{"compound": "pyrite-type PtAs₂(100) grown on orthorhombic RuP₂(101)", "method": "ML-r²SCAN+rVV10 with HSE06 band edges", "hole barrier from PtAs₂ into RuP₂ [eV]": 0.04}
{"compound": "Cs₄Li₂MgBe₃H₁₄", "space_group": "Cm, no. 8", "method": "ML-r2SCAN", "me* [m_e]": 0.88}
{"compound": "MnSi9SnIrS25", "space_group": "P21", "system": "temperature: 300", "method": "ML-r²SCAN+rVV10", "isotope-pure κph at T = 300 K, averaged over directions (BTE, r2SCAN) [W/m·K]": 2.59}
{"compound": "Ra₂ZrTe₄", "space_group": "P2₁/c, no. 14", "method": "ML-HSE06", "predicted electronic band gap [eV]": 2.14}
{"compound": "C₁₄H₁₂N₂O₂", "space_group": "Pc, no. 7", "system": "neutral vacancy on the oxygen sublattice, O-rich", "method": "ML-r2SCAN", "defect formation energy [eV]": 3.05}
{"compound": "Pb₂BrF₃", "space_group": "Cm, no. 8", "system": "(0 1 1) face", "method": "ML-r2SCAN", "ionisation energy [eV]": 6.85}
{"compound": "ordered Ba₀.₅Ca₀.₅YF₅", "space_group": "I4/mmm, no. 139", "method": "ML-HSE06", "predicted electronic band gap [eV]": 9.28}
{"compound": "Ca₂HfO₄", "space_group": "Pbam, no. 55", "system": "niobium atom occupying a hafnium lattice site", "method": "an ML model of the study of a defect (r²SCAN, against HSE06's band edges, with one trapped carrier's self-interaction removed)", "remark": "further charges may be stable", "ΔEf of the defect at midgap under optimal growth conditions for its formation [eV]": 0.06}
{"compound": "LaY₂Sb₃", "space_group": "P3̄m1, no. 164", "method": "ML-r²SCAN+rVV10", "heat of formation [eV atom⁻¹]": -1.43}
{"compound": "AlIrAs", "space_group": "P4/nmm, no. 129", "system": "(1 1 3) face", "method": "ML-r2SCAN", "WF [eV]": 4.71}
{"compound": "orthorhombic Pb₃O₄(110) grown on monoclinic As₂S₃(010)", "method": "ML-r²SCAN+rVV10 with HSE06 band edges", "hole barrier from Pb₃O₄ into As₂S₃ [eV]": 0.20}
{"compound": "ZrTi₃Nb₃", "space_group": "P2₁/m, no. 11", "system": "(1 0 0) face", "method": "ML-r2SCAN", "γ_surf [J m-2]": 1.91}